Crystal  Space group  Theory  Longitudinal wave velocity [km s⁻¹]
InSiAsO6  P312  ML-r²SCAN+rVV10  8.0
Ba2Y6AuB  R-3m  ML-DFT-r2SCAN  3.5
Sr6HfZnPd2Se7  R3m  ML-DFT-r2SCAN  4.0
Ba5Ag2F12  C2/m  ML-DFT-r2SCAN  3.8
SrScAgSe2Te  Cmcm  ML-DFT-r2SCAN  3.7
lanthanum sulfide La5S4  R-3m  ML-DFT-r2SCAN  4.4
barium scandium uranium oxide Ba3ScU2O9  P-3m1  ML-DFT-r2SCAN  5.5
BiSiSe3  P-31m  ML-r²SCAN+rVV10  2.9
calcium rhodium oxide Ca2Rh6O  Pmm2  ML-DFT-r2SCAN  5.3
Zr2Co3Pb2  R3m  ML-DFT-r2SCAN  4.4
Y3As2Te  I4/mmm  ML-DFT-r2SCAN  5.0
niobium platinum germanide Nb2PtGe2  P4/mbm  ML-DFT-r2SCAN  5.2
Al-Cu-In compound AlCu4In  F-43m  ML-DFT-r2SCAN  5.2
YHC2SO9  P21  ML-DFT-r2SCAN  5.6
Ba2H3Cl  P-3m1  ML-DFT-r2SCAN  3.7
Zr-Co-Na compound ZrCoNa5  P4/mmm  ML-DFT-r2SCAN  3.7
Ti4AgSn5  P4/mmm  ML-DFT-r2SCAN  4.6
Ca3Te2O8  Pba2  ML-DFT-r2SCAN  5.6
Ce-Mg-Sn compound CeMgSn  I4/mmm  ML-DFT-r2SCAN  4.2
Hf-Rh-Ga compound HfRh6Ga5  Cmmm  ML-DFT-r2SCAN  5.2
Zr-Pd-Cu-Ag compound Zr2PdCu3Ag2  P-4m2  ML-DFT-r2SCAN  4.6
Ti-Ir-Pt-Ga compound TiIrPtGa  I-4m2  ML-DFT-r2SCAN  5.0
Ga-W-Mn compound Ga6WMn  Cmmm  ML-DFT-r2SCAN  4.7
Sc3NiPd2In3  P-62m  ML-DFT-r2SCAN  4.6
erbium thallium germanide Er10Tl7Ge  I4/mcm  ML-DFT-r2SCAN  3.2
Y-Mg-Ir compound Y2Mg3Ir2  Cmmm  ML-DFT-r2SCAN  4.1
HfRhV4  F-43m  ML-DFT-r2SCAN  5.6
Sr3MgTi2N3O3  P-6m2  ML-DFT-r2SCAN  7.1
Ta3AlP  Cmcm  ML-DFT-r2SCAN  5.1
In-Ru-Zn compound In2RuZn3  R-3m  ML-DFT-r2SCAN  4.6
SrIr6GeAs3  C2  ML-DFT-r2SCAN  4.5
sodium gallium hydride NaGa3H8  Pmn21  ML-r²SCAN+rVV10  3.4